Estimates for ideal, clean interfaces

Formula & Theory & Remark & Interfacial work of separation [J m-2] \\
\hline
Pnma Pt3Ge2(100) on I4/mcm W5Si3(110) & surrogate r2SCAN+rVV10 & - & 4.2 \\
cobalt distannide (110) on RbO (011) & surrogate r2SCAN+rVV10 & this method failed a lab check: work of separation & 0.5 \\